Estimated by a model fitted to DFT

crystal  symmetry  case  theory  result
monoclinic HfO2  P21/c  Lu on Hf's site next to interstitial C  ML-HSE06 hybrid DFT  E_bind (positive means attraction) for EF at the CBM -0.48 eV
w-AlN  -  Mn on the Al site adjacent to Li on the Al site (Mn_Al–Li_Al)  estimated HSE06 hybrid DFT  E_bind (positive means attraction) for (Li_Al–Mn_Al) (q = 0) formed from Li_Al (q = -1) + Mn_Al (q = +1) 1.38 eV
monoclinic ZrO2  -  K at an interstitial site adjacent to La on the Zr site (K_i–La_Zr)  ML-predicted HSE06 hybrid DFT  E_bind (positive means attraction) for (La_Zr–K_i) (q = 0) formed from La_Zr (q = -1) + K_i (q = +1) 0.37 eV
diamond-cubic Ge  Fd-3m  K at an interstitial site adjacent to substitutional K (K_i–K_Ge)  ML-estimated HSE06 hybrid DFT  E_bind (positive means attraction) for (K_Ge–K_i) (q = -2) formed from K_Ge (q = -3) + K_i (q = +1) 1.08 eV
α-GaN  -  Li at an interstitial site adjacent to O on the N site (Li_i–O_N)  ML-predicted HSE06 hybrid DFT  E_bind (positive means attraction) for EF at the CBM -0.33 eV
bixbyite In2O3  Ia-3  Ca on In's site next to Sb on In's site  surrogate HSE06 hybrid DFT  E_bind (positive means attraction) for (Ca_In–Sb_In) (q = +1) formed from Ca_In (q = -1) + Sb_In (q = +2) 0.93 eV
4H-SiC  -  N at an interstitial site adjacent to Al on the Si site (N_i–Al_Si)  ML-HSE06 hybrid DFT  E_bind (positive means attraction) for neutral defects 1.83 eV
θ-Al2O3  C2/m  interstitial Fe next to interstitial H  estimated HSE06 hybrid DFT  E_bind (positive means attraction) for (Fe_i–H_i) (q = +3) formed from Fe_i (q = +2) + H_i (q = +1) -0.95 eV
HfZrO4  Pc  Zn on Hf's site next to interstitial H, an ordered alloy  ML-predicted HSE06 hybrid DFT  E_bind (positive means attraction) for (Zn_Hf–H_i) (q = -1) formed from Zn_Hf (q = -2) + H_i (q = +1) 0.98 eV
ZB GaAs  -  Cl at an interstitial site adjacent to an As-on-Ga antisite defect (Cl_i–As_Ga)  surrogate HSE06 hybrid DFT  E_bind (positive means attraction) for (As_Ga–Cl_i) (q = +1) formed from As_Ga (q = +1) + Cl_i (q = 0) 1.08 eV
Si-I  -  Fe at an interstitial site adjacent to substitutional Ag (Fe_i–Ag_Si)  surrogate HSE06 hybrid DFT  E_bind (positive means attraction) for neutral defects 1.07 eV
cubic diamond (C)  -  substitutional Si adjacent to substitutional N (Si_C–N_C)  ML-estimated HSE06 hybrid DFT  E_bind (positive means attraction) for (N_C–Si_C) (q = 0) formed from N_C (q = 0) + Si_C (q = 0) 1 eV
zinc blende Si0.5Ge0.5  -  Na at an interstitial site adjacent to a Si vacancy (Na_i–V_Si), an ordered alloy  ML-predicted HSE06 hybrid DFT  E_bind (positive means attraction) for (V_Si–Na_i) (q = -1) formed from V_Si (q = -2) + Na_i (q = +1) 1.23 eV
β-Ga2O3  C2/m  interstitial H next to interstitial Na  ML-predicted HSE06 hybrid DFT  E_bind (positive means attraction) for (H_i–Na_i) (q = 0) formed from H_i (q = +1) + Na_i (q = +1) + 2 e⁻ 0.01 eV
InGaZnO4  P2/m  Zr on the Ga site adjacent to Lu on the Zn site (Zr_Ga–Lu_Zn), an ordered alloy  ML-estimated HSE06 hybrid DFT  E_bind (positive means attraction) for EF at midgap -0.16 eV
zinc-blende GaP  F-43m  Cu on Ga's site next to K on Ga's site  estimated HSE06 hybrid DFT  E_bind (positive means attraction) for EF at the CBM -1.09 eV